{"formula": "hexagonal MoP(0001) on a cubic HoRh(110) substrate", "xc": "ML-r2SCAN+rVV10", "remark": "this method failed a lab check", "separation work [J m⁻²]": 3.85}
{"formula": "P-62m TaN(10-10) on Pnma Co2Si(001)", "xc": "ML-r2SCAN+rVV10", "remark": "this method failed a lab check", "separation work [J m⁻²]": 4.02}
{"formula": "cubic CuCl(110) on a trigonal HfS2(0001) substrate", "xc": "ML-r2SCAN+rVV10", "remark": "this method failed a lab check", "separation work [J m⁻²]": 0.23}
{"formula": "cubic LaRh2(100) on a monoclinic Ni3Sn4(100) substrate", "xc": "ML-r2SCAN+rVV10", "remark": "this method failed a lab check", "separation work [J m⁻²]": 3.26}